Surrogate-model predictions (not first-principles results):

Within ML-r2SCAN+rVV10, C10H7Cl5N (space group P-1) is found to have a hole mass of 7.5 m_e.
Within ML-DFT (PBEsol), Ga$_9$Ni$_2$ (space group Pc) is found to have a phonon-limited resistivity at 300 K of 30.1 μΩ cm.
amorphous As58Sc42 oxynitride with 9% N was studied in an ML model of a learned potential, where its density equals 3.94 g/cm³.
Within ML-r2SCAN+rVV10 with HSE06 band edges, I4/mmm TaNi2(001) on Imma Zn2SnO4(100) [spinel (110)] (remark: this method failed a lab check) is found to have an electron barrier of 0.06 eV.